However they are worded, all statements below give machine-learned estimates of the named method's results, not calculations or measurements. Some random noise has been added.

In this work, the association energy (neutral pair from neutral constituents, positive if bound) for the Cl interstitial neighboring a Ti dopant on a Cd site in CdTe at the ML-estimated HSE06 hybrid DFT level is 2.22 eV.
Question: For a complex of F on the S sublattice and one Zr atom in place of a host Mo atom at nearest-neighbour separation in monolayer MoS2, what is the defect-pair binding energy (all species neutral, positive for attraction) in ML-estimated HSE06 hybrid DFT? Answer: 2.33 eV.
Our ML-estimated HSE06 hybrid DFT estimate of the E$_{bind}$ (neutral pair from neutral constituents, energy cost of separating the pair) for the Fe$_{\mathrm{Zn}}$–Co$_{\mathrm{i}}$ center in wurtzite ZnO is 1.8 eV.
With the ML-estimated HSE06 hybrid DFT functional, the binding energy of the complex (neutral pair from neutral constituents, energy released on pairing) for the Bi–Mn complex (Bi_O–Mn_i) in rutile SnO2 (#136) works out to 0.3 eV.
Note that the ML-estimated HSE06 hybrid DFT binding energy of the complex for neutral defects (positive if bound) for a tantalum interstitial next to a tungsten interstitial in tetragonal SrTiO₃ (I4/mcm, No. 140) is 2.17 eV.
Here the pair binding energy for monolayer WS2 with an adsorbed Ag atom sitting right next to As occupying one S site (remark: all defects neutral) is given by ML-estimated HSE06 hybrid DFT as 2.2 eV.
